P63mc CdS(11-20) on Fd-3m Sn(110), fit 2 by ML-r²SCAN+rVV10 (remark: this method failed a lab check) → interface separation energy 0.7 J/m^2
ScPd3(100) [Pm-3m]/SrAgP(10-10) [P6_3/mmc] interface by ML-r²SCAN+rVV10 (remark: this method failed a lab check) → interface separation energy 1.9 J/m^2
YScO3(110) [Pnma]/LiZnN(110) [F-43m] interface by ML-r²SCAN+rVV10 (remark: this method failed a lab check) → interface separation energy 2.0 J/m^2
NdS(100) [Fm-3m]/Co(10-10) [P6_3/mmc] interface by ML-r²SCAN+rVV10 (remark: this method failed a lab check) → interface separation energy 2.1 J/m^2
Na(100) [Im-3m]/CdS(110) [F-43m] interface by ML-r²SCAN+rVV10 (remark: this method failed a lab check) → interface separation energy 1.0 J/m^2
BiPO4(0001) [P3_121]/Ge(100) [Fd-3m] interface by ML-r²SCAN+rVV10 (remark: this method failed a lab check) → interface separation energy 1.1 J/m^2
P4/mmm MnPt(001) on Pmc21 AlInN2(100) [wurtzite (11-20)], fit 2 by ML-r²SCAN+rVV10 (remark: this method failed a lab check) → interface separation energy 2.7 J/m^2
Ba2Nb5O9(001) [P4/mmm]/NdOCl(001) [P4/nmm] interface by ML-r²SCAN+rVV10 (remark: this method failed a lab check) → interface separation energy 0.5 J/m^2
Al(100) [Fm-3m]/CaMg2Sb2(0001) [P-3m1] interface by ML-r²SCAN+rVV10 (remark: this method failed a lab check) → interface separation energy 0.9 J/m^2
Ba4Sb2O(001) [I4/mmm]/LaSeF(10-12) [P6_3/mmc] interface, coincidence cell 2 by ML-r²SCAN+rVV10 (remark: this method failed a lab check) → interface separation energy 0.8 J/m^2
K2PtCl4(001) [P4/mmm]/C(100) [Fd-3m] interface by ML-r²SCAN+rVV10 (remark: this method failed a lab check) → interface separation energy 0.2 J/m^2
AuSn4(010) [Ccce]/Xe(100) [Fm-3m] interface by ML-r²SCAN+rVV10 (remark: this method failed a lab check) → interface separation energy 0.2 J/m^2
In2Ge2O7(010) [C2/m]/MgI2(0001) [P-3m1] interface by ML-r²SCAN+rVV10 (remark: this method failed a lab check) → interface separation energy 0.3 J/m^2
MnF2(100) [P4_2/mnm]/CsBr(110) [Pm-3m] interface, coincidence cell 2 by ML-r²SCAN+rVV10 (remark: this method failed a lab check) → interface separation energy 0.4 J/m^2
BN(0001) [P6_3/mmc]/CoSi(100) [P2_13] interface by ML-r²SCAN+rVV10 (remark: this method failed a lab check) → interface separation energy 0.5 J/m^2
YPd3(110) [Pm-3m]/SrTiO3(110) [Pm-3m] interface, coincidence cell 2 by ML-r²SCAN+rVV10 (remark: this method failed a lab check) → interface separation energy 1.8 J/m^2
Sr2PdO3(001) [Immm]/IrSb3(110) [Im-3] interface by ML-r²SCAN+rVV10 (remark: this method failed a lab check) → interface separation energy 0.8 J/m^2
SiO2(101) [P4_12_12]/HfZrO4(10-2) [P2_1] [ferroelectric hafnia (210)] interface by ML-r²SCAN+rVV10 (remark: this method failed a lab check) → interface separation energy 2.7 J/m^2
Fm-3m GeTe(111) on P4/nmm SnO(001) by ML-r²SCAN+rVV10 (remark: this method failed a lab check) → interface separation energy 0.4 J/m^2
SrCu2O2(100) [I4_1/amd]/Si(100) [Fd-3m] interface by ML-r²SCAN+rVV10 (remark: this method failed a lab check) → interface separation energy 1.8 J/m^2
W(100) [Pm-3n]/Y6WO12(10-11) [R-3] interface by ML-r²SCAN+rVV10 (remark: this method failed a lab check) → interface separation energy 2.4 J/m^2
Al2O3(0001) [R-3c]/BeO(0001)A [P6_3mc] interface by ML-r²SCAN+rVV10 (remark: this method failed a lab check) → interface separation energy 2.6 J/m^2
ScPd3(111) [Pm-3m]/Cu2ZnGeTe4(001) [I-4] interface by ML-r²SCAN+rVV10 (remark: this method failed a lab check) → interface separation energy 2.0 J/m^2
Fe4N(111) [Pm-3m]/CdZnTe2(100) [P-4m2] [zincblende (110)] interface by ML-r²SCAN+rVV10 (remark: this method failed a lab check) → interface separation energy 1.7 J/m^2
R-3m RbPrSe2(10-11) on I-42m Cu2CdSiTe4(110) by ML-r²SCAN+rVV10 (remark: this method failed a lab check) → interface separation energy 0.5 J/m^2
Cu(111) [Fm-3m]/Nb5Ge3(110) [I4/mcm] interface by ML-r²SCAN+rVV10 (remark: this method failed a lab check) → interface separation energy 3.5 J/m^2
P-3m1 PtTe2(0001) on P3121 GeO2(10-10) by ML-r²SCAN+rVV10 (remark: this method failed a lab check) → interface separation energy 0.6 J/m^2
BaPd(010) [Cmcm]/LiPd(10-10) [P-6m2] interface by ML-r²SCAN+rVV10 (remark: this method failed a lab check) → interface separation energy 1.8 J/m^2
SrTe(100) [Fm-3m]/GeSb2Te4(0001) [R-3m] interface by ML-r²SCAN+rVV10 (remark: this method failed a lab check) → interface separation energy 0.3 J/m^2
Pd3S(001) [Cmcm]/CsF(110) [Fm-3m] interface by ML-r²SCAN+rVV10 (remark: this method failed a lab check) → interface separation energy 0.7 J/m^2
Tl2BeF4(001) [Pnma]/Cu3NbSe4(110) [P-43m] interface by ML-r²SCAN+rVV10 (remark: this method failed a lab check) → interface separation energy 0.5 J/m^2
Ca4P2O(001) [I4/mmm]/Bi2Te2Se(0001) [R-3m] interface by ML-r²SCAN+rVV10 (remark: this method failed a lab check) → interface separation energy 0.5 J/m^2